Predictions of a model fitted to DFT for materials that may not exist (not simulated directly)

We ran ML-r2SCAN+rVV10 with HSE06 band edges on a Li2O (111) (Fm-3m)/CaGeN2 (110) (I-42d) stack and found that its E_v(Li2O) - E_v(CaGeN2) is -1.2 eV. When a SnSe2 (0001) (P-3m1)/ScTaO4 (11-1) (P2/c) stack is calculated with ML-r2SCAN+rVV10 with HSE06 band edges, the E_v(SnSe2) - E_v(ScTaO4) is 1.6 eV. We ran ML-r2SCAN+rVV10 with HSE06 band edges on I-4 Cu2ZnGeTe4(001) on P-3m1 MgAl2C2(0001) and found that its E_v(Cu2ZnGeTe4) - E_v(MgAl2C2) is 0.2 eV. We ran ML-r2SCAN+rVV10 with HSE06 band edges on a Li2O (111) (Fm-3m)/Al2O3 (01-12) (R-3c) stack, lattice match 2 and found that its E_v(Li2O) - E_v(Al2O3) is 0.7 eV. We ran ML-r2SCAN+rVV10 with HSE06 band edges on a SrBi2O4 (100) (C2/m)/SrCN2 (01-12) (R-3m) stack, lattice match 2 and found that its E_v(SrBi2O4) - E_v(SrCN2) is -0.4 eV. We ran ML-r2SCAN+rVV10 with HSE06 band edges on C2/m CuNbO3(110) on F-43m GaAs(110) and found that its E_v(CuNbO3) - E_v(GaAs) is -1.4 eV. When a SrSnO3 (001) (Pnma)/MoO3 (100) (Pnma) stack is calculated with ML-r2SCAN+rVV10 with HSE06 band edges, the E_v(SrSnO3) - E_v(MoO3) is 1.6 eV. We ran ML-r2SCAN+rVV10 with HSE06 band edges on P-3m1 La2O2S(01-11) on I4/m Ba2CaWO6(110) and found that its E_v(La2O2S) - E_v(Ba2CaWO6) is 1.2 eV.